ML estimates for real and hypothetical materials (not first-principles results).

amorphous Si91Dy9 oxide by ML-DFT-HSE06 (remark: a learned potential made the glass) → predicted bandgap energy with band tails included 6.07 eV
amorphous As12Sb17Si16Te55 by ML-DFT-HSE06 (remark: a learned potential made the glass) → predicted E_gap (excl. tail states) 1.50 eV
amorphous Y2O3/MgO-doped SiO2 (14.9 mol% Y2O3 and 5.7 mol% MgO) by ML-DFT-r2SCAN (remark: a learned potential made the glass) → predicted bandgap energy with band tails included 4.71 eV
amorphous As10Ge25Sb9Te56 by ML-DFT-HSE06 (remark: a learned potential made the glass) → predicted E_gap (excl. tail states) 1.27 eV
amorphous SiO2-Sc2O3-SrO (23.9 mol% SrO and 13.6 mol% Sc2O3, balance SiO2) by ML-DFT-HSE06 (remark: a learned potential made the glass) → predicted bandgap energy with band tails included 5.61 eV
amorphous Al40Si32Y28 oxynitride with 22% N by ML-DFT-r2SCAN (remark: a learned potential made the glass) → predicted bandgap energy with band tails included 3.55 eV
amorphous MgO-SiO2-TiO2 (21 mol% SiO2 and 8 mol% TiO2, balance MgO) by ML-DFT-r2SCAN (remark: a learned potential made the glass) → predicted bandgap energy with band tails included 3.49 eV
amorphous Ge24S66Te10 by ML-DFT-HSE06 (remark: a learned potential made the glass) → predicted E_gap (excl. tail states) 2.67 eV
amorphous As4Ga2Sb9Se85 by ML-r2SCAN+D3 (remark: a learned potential made the glass) → predicted E_gap (excl. tail states) 1.34 eV
amorphous As38Ga9S53 by ML-DFT-HSE06 (remark: a learned potential made the glass) → predicted E_gap (excl. tail states) 2.31 eV
amorphous Ge15Sb14Se18Te53 by ML-r2SCAN+D3 (remark: a learned potential made the glass) → predicted E_gap (excl. tail states) 1.07 eV
amorphous Si68Y32 oxynitride with 37% N by ML-DFT-r2SCAN (remark: a learned potential made the glass) → predicted bandgap energy with band tails included 3.56 eV